Crystal; Space group; Case; Functional; EA [eV]
La3GaTiS7 (lanthanum gallium titanium sulfide); P6_3, no. 173; (11-20) facet, from the bulk band edges; ML-DFT-r2SCAN; 3.07
Cs2AgBiCl6 (cesium silver bismuth chloride); Fm-3m, no. 225; (100) facet, from the bulk band edges; ML-DFT-HSE06; 2.48
BaZn2N2 (barium zinc nitride); I4_132, no. 214; (110) facet, from the bulk band edges; ML-DFT-HSE06; 1.54
CuCd2ScS4 (copper cadmium scandium sulfide); I-42m, no. 121; (101) facet, from the bulk band edges; ML-DFT-r2SCAN; 4.10
Mg2SiO4; Pnma; (010) surface, from the bulk band edges; ML-DFT-HSE06; 1.09
RuAs2; Pnnm; (011) surface, from the bulk band edges; ML-DFT-r2SCAN; 4.53
LiSr2InGe2 (lithium strontium indium germanide); Pnma, no. 62; (101) facet, from the bulk band edges; ML-DFT-r2SCAN; 2.57
MgCd2Te3; Cmc21; (110) surface, from the bulk band edges; ML-DFT-HSE06; 3.77
LuBeAlO4 (lutetium beryllium aluminum oxide); Pnma, no. 62; (001) facet, from the bulk band edges; ML-DFT-HSE06; 0.60
Tl2GaSbSe5; Cmc2_1, no. 36; (100) facet, from the bulk band edges; ML-r²SCAN+rVV10; 4.53
Al4V2Zn3C2O10; P21/c; (10-1) surface, from the bulk band edges; ML-DFT-r2SCAN; 3.20
Ti3Cl8 (titanium chloride); P-3m1, no. 164; (0001) facet, from the bulk band edges; ML-r²SCAN+rVV10; 4.58